Machine-learning estimates for materials that may not exist (not calculations):

Q: What does ML-r2SCAN+rVV10 give for Fm-3m Rb2O(110) on Pnma YF3(010) (remark: this method failed a lab check)?
A: The work of separation is 0.84 J/m².

Q: What does ML-r2SCAN+rVV10 give for a cubic carbon(110)/rhombohedral lanthanum aluminate (10-14) stack (remark: this method failed a lab check)?
A: The work of separation is 1.90 J/m².

Q: What does ML-r2SCAN+rVV10 give for Im-3m Ta(100) on P63/mmc Re(10-10) (remark: this method failed a lab check)?
A: The work of separation is 5.44 J/m².

Task: estimate the ML-r2SCAN+rVV10 result for a hexagonal aluminum nitride (11-20)/trigonal aluminum arsenate (01-12) stack (remark: this method failed a lab check).
Answer: work of separation 2.32 J/m²

Task: estimate the ML-r2SCAN+rVV10 result for an orthorhombic lanthanum ferrite (100)/hexagonal osmium(0001) stack, coincidence cell 4 (remark: this method failed a lab check).
Answer: work of separation 2.24 J/m²

Q: What does ML-r2SCAN+rVV10 give for a hexagonal niobium nitride (10-11)/tetragonal hafnium oxide (101) stack (remark: this method failed a lab check)?
A: The work of separation is 2.57 J/m².

Task: estimate the ML-r2SCAN+rVV10 result for a cubic aluminum antimonide (110)/rhombohedral CaPdF6(01-12) stack (remark: this method failed a lab check).
Answer: work of separation 3.18 J/m²

Task: estimate the ML-r2SCAN+rVV10 result for Pbcm CaNb2O4(100) on Fd-3m ZnGa2O4(100), fit 2 (remark: this method failed a lab check).
Answer: work of separation 2.28 J/m²

Q: What does ML-r2SCAN+rVV10 give for a cubic strontium fluoride (111)/orthorhombic bismuth telluride (100) stack (remark: this method failed a lab check)?
A: The work of separation is 0.21 J/m².

Task: estimate the ML-r2SCAN+rVV10 result for Fm-3m Al(100) on I4/mmm Ba2ZnN2(001) (remark: this method failed a lab check).
Answer: work of separation 0.86 J/m²

Q: What does ML-r2SCAN+rVV10 give for a cubic ScPdSb(100)/rhombohedral SrNiF6(10-10) stack (remark: this method failed a lab check)?
A: The work of separation is 2.74 J/m².

Task: estimate the ML-r2SCAN+rVV10 result for a cubic beryllium selenide (110)/hexagonal indium nitride (11-20) stack (remark: this method failed a lab check).
Answer: work of separation 0.95 J/m²